Machine-learning estimates, not calculations

A complex of a tellurium atom occupying an oxygen site and an extra, interstitial fluorine atom in monoclinic HfO2 was studied in ML-HSE06 (remark: shallow levels aren't counted), where its +1/-1 level relative to the VBM equals 2.58 eV.
Cu at an interstitial site with the W-on-Zr substitution as its nearest neighbour in monoclinic ZrO2 was studied in surrogate HSE06 (remark: shallow levels aren't counted), where its +4/+3 charge-state transition energy above the VBM equals 1.79 eV.
The Nb_Zn-V_In complex in crystalline InGaZnO4, with Ga and Zn ordered in rows was studied in ML-estimated HSE06 (remark: shallow levels aren't counted), where its +1/0 ionization level above the VBM equals 0.82 eV.
The Sn_Al-Li_i complex in α-Al2O3 (space group R-3c) was studied in ML-predicted HSE06 (remark: shallow levels aren't counted), where its transition level above valence band (+2/0) equals 5.2 eV.